ML estimates for real and hypothetical materials:

crystal; symmetry; system; theory; remark; result
KC2H3O3 (2L); -; -; ML-r2SCAN+rVV10; this method failed a lab check; separation energy per unit area 0.223 J m-2
a-SiO2/a-HfO2 heterostructure with a ternary oxide interlayer of 75 cation% Cs and 25 cation% Mg; -; -; ML-r2SCAN; "a learned potential made the glass; this method failed a lab check; the HfO2 is largely crystalline"; gate threshold voltage shift -1.871 V
intermetallic Sr2Mg5Ag3; Cmc21; -; ML-r2SCAN; -; ħω_p 3.83 eV
praseodymium lutetium scandium oxide (PrLu2Sc3O6); Imm2; -; ML-r2SCAN; -; orientation-averaged linear expansion coefficient α(300 K) 8.2 10⁻⁶/K
copper cadmium germanium selenide (Cu2CdGeSe4); P21/m; evaluated at temperature T = 300 K; ML-r2SCAN+rVV10; -; isotopically pure lattice thermal conductivity 2.21 W m⁻¹ K⁻¹
intermetallic Ti5RuAl2; I4/mcm; (110) facet; ML-r2SCAN; -; surface formation energy 1.96 J m-2
bilayer SrHBr; -; -; ML-r2SCAN+rVV10; this method failed a lab check; separation energy per unit area 0.320 J m-2
HgCuAgSiSe4; Pc; temperature: 300; ML-r2SCAN; -; r2SCAN-BTE orientationally averaged lattice thermal conductivity at 300 K in the isotopically pure limit 0.49 W m⁻¹ K⁻¹
ordered Ge0.025Si0.975C; P3m1; -; ML-HSE06; -; estimated energy gap 2.76 eV
Ni (111)/YAlO3 (001); -; -; ML-r2SCAN+rVV10 with HSE06 band edges; -; electron barrier height 3.55 eV
W2NaSbO8; P-1; -; ML-r2SCAN; -; electronic contribution to the dielectric constant 4.15
a-SiYCaON (34.2 at.% Si, 4.1 at.% Y, 2.4 at.% Ca, 24.3 at.% O and 35 at.% N); -; -; ML-r2SCAN+rVV10; a learned potential made the glass; gravimetric density 3.11 g/cc
largely disordered Cd3La on HfSiO4, with 4.5 O/nm² at the interface; -; -; ML-r2SCAN; "a learned potential made the glass; this method failed a lab check"; effective gate work function φm,eff 4.08 eV
amorphous magnesium tin silicon indium oxide (Sn/(Mg+Sn+Si+In) = 0.38, Si/(Mg+Sn+Si+In) = 0.09, In/(Mg+Sn+Si+In) = 0.06); -; -; ML-r2SCAN; a learned potential made the glass; static relative permittivity εr 12.2
ordered Hg0.125Zn0.875Te; F-43m; mercury vacancy defect, growth conditions giving the lowest defect formation energy; ML-r2SCAN+rVV10 with HSE06 band edges; further charges may be stable; defect formation energy at mid-gap 0.50 eV
AgMg(110) on ZnF2(100) (rutile structure); -; -; ML-r2SCAN+rVV10 with HSE06 band edges; -; electron barrier height 0.68 eV
GaNbO4; Cmmm; (010) surface; ML-r2SCAN; -; valence band maximum below the vacuum level 7.48 eV
AlH7C6Cl4; Pca21; (010) facet; ML-r2SCAN+rVV10; -; surface formation energy 0.10 J m-2
copper gold arsenide (CuAu2As2); C2/m; (40-1) facet; ML-r2SCAN+rVV10; -; vacuum work function 4.94 eV
ScTi2Ru; Immm; -; ML-revTPSS; -; estimated energy gap 0.00 eV
Cr3WO6; R3; at 300 K; ML-r2SCAN+U; -; isotopically pure lattice thermal conductivity 22.7 W m⁻¹ K⁻¹
Ba6MgPdPt8Rh; P3m1; -; ML-r2SCAN; -; shear modulus μ 28.5 GPa
La (111)/LaInO3 (010); -; -; ML-r2SCAN+rVV10; this method failed a lab check; interface separation energy 3.62 J m-2
BaLa2ZnS5; I4/mcm; Zr on La's site; ML-r2SCAN with HSE06 band edges; further charges may be stable; donor level (+/0) above Ev 1.83 eV
amorphous aluminum magnesium oxide (Al0.92Mg0.08O1.46); -; -; ML-r2SCAN+rVV10; a learned potential made the glass; formation energy per atom -3.21 eV atom⁻¹
Mn2Zn2NiSe4S; I-4; Zn vacancy, in the growth that favours it most; ML-r2SCAN with HSE06 band edges; further charges may be stable; defect formation energy at mid-gap 0.85 eV
AlGaN2 (0001)/Ti3Au interface; -; -; ML-r2SCAN; -; specific interface energy γi -0.60 J m-2
strontium indium ruthenium oxide (Sr2InRuO6); Cm; -; ML-r2SCAN; -; electron band mass 3.4 m_e
Bi2Si2O7; Fd-3m; -; ML-G0W0 with spin-orbit coupling; -; estimated energy gap 4.09 eV
intermetallic Y5Mg4In2; Fm-3m; -; ML-r2SCAN; -; estimated energy gap 0.00 eV
amorphous silicon lanthanum yttrium oxide (La/(Si+La+Y) = 0.31, Y/(Si+La+Y) = 0.23); -; -; an ML model of a learned potential; -; specific mass 4.43 g/cc
tungsten dinitride (WN2); P63/mmc; (10-10) facet, from the bulk band edges; ML-HSE06; -; valence band maximum below the vacuum level 4.94 eV